Provenance: each value below was estimated by a machine-learned model emulating the named method, and none was calculated or measured. Some random noise has been added.

In the case of the Pt interstitial at the interface that SiGe(110) forms with Ta (remark: an idealized interface), the interfacial segregation energy from surrogate r2SCAN is about -2.7 eV.
Modelling an interstitial Cr atom sitting between the amorphous B0.9Hf0.1O1.55 film and the Si(001) surface (remark: an idealized interface; a learned potential made the glass) with surrogate r2SCAN, one finds that the dopant segregation energy (best interface site relative to the semiconductor interior, negative if the interface is preferred) is about 0.6 eV.
For reference, the surrogate r2SCAN+rVV10 relaxed separation work (lower of the values for leaving the impurity on the film or on the substrate) for the Ir(111)/Na2O(111) (antifluorite structure) boundary decorated with a sheet density of 1.2e15 N atoms per cm² (remark: this method failed a lab check: a work of adhesion's change between two substrates) is about 0.3 J/m2.
For one Au atom in place of a host Si atom with one Pd atom in place of a host Si atom as its nearest neighbour in SiGe, we find the surrogate HSE06 neutral-pair binding energy to be 0.40 eV.
For the pair binding energy (energy of the isolated neutral defects minus that of the neutral pair) for N at an interstitial site directly beside the Mo_Ge substitutional defect in Ge, the surrogate HSE06 value is about 2.78 eV.
We report the surrogate HSE06 pairing energy (isolated neutral defects minus neutral pair, positive if bound) for substitutional Li on the Ge site as a nearest neighbour of the Ta_i defect in SiGe, ordered as zinc blende (the real alloy is random) as about 2.43 eV.
In the surrogate HSE06 description of the defect formed when a single Ga vacancy captures interstitial Cl in wurtzite GaN, the neutral complex binding energy is about 5.1 eV.
[surrogate HSE06] The overall binding energy for a dopant-vacancy complex of composition SZn3V in silicon (remark: all defects neutral) is 7.9 eV.
The surrogate HSE06 data give the pair stabilization energy (energy saved by combining two neutral defects into a neutral complex) for a complex of an interstitial Cu atom and a substitutional H atom at nearest-neighbour separation in Si (Fd-3m) as about 3.07 eV.
Within surrogate HSE06, the defect-defect binding energy for a defect pair in SiGe, ordered as zinc blende (the real alloy is random) with Zr occupying one Si site next to an interstitial vanadium atom (remark: all defects neutral) comes to 1.3 eV.
Here the neutral complex binding energy for the Fe_Zn substitutional defect next to one Li atom in an interstitial position in zinc-blende ZnTe is given by surrogate HSE06 as 0.83 eV.
Surrogate HSE06 predicts the neutral complex binding energy for the first-neighbour pair formed by a single Zn atom replacing Ga and a single W interstitial in GaN to be 3.72 eV.
The table lists the surrogate r2SCAN+rVV10 relaxed separation energy per unit area for CuPd(110) deposited over B at a dose of 5.6e14 cm^-2 on GeO2(110) (rutile structure) (remark: this method failed a lab check: a work of adhesion's change between two substrates) as about 1.90 J/m².
In the surrogate r2SCAN description of the Cu(111)/NaTaO3(010) (orthorhombic perovskite structure) interface with 5.6 C atoms per square nanometre (remark: not checked against measurements), the interfacial work of separation (both surfaces relaxed, impurity retained by the one that binds it more strongly) is 0.2 J/m2.
With surrogate HSE06, the complex binding energy (sum of the two neutral formation energies minus that of the neutral pair) for a single Na atom replacing In next to the V_In defect in zinc-blende InP is 1.1 eV.
Based on surrogate HSE06, the association energy (energy released on pairing, with all species neutral) for substitutional Se on the O site immediately neighbouring Si substituting for Ti in rutile TiO2 is estimated at 0.5 eV.
Density functional theory with surrogate r2SCAN+rVV10 puts the relaxed work of adhesion for the Sn(100)/HfO2(001) (baddeleyite structure) interface with 11.4 atoms/nm² of H (remark: this method failed a lab check: a work of adhesion's change between two substrates) at 0.4 J/m2.
Estimated relaxed work of adhesion for a film of NiAl(110) on ζ-Fe2N-type Mo2C(111) with B at 1/4 monolayer coverage at the interface (remark: this method has passed no lab check, and failed one on pairs that react) (surrogate r2SCAN+rVV10): 3.25 J/m².
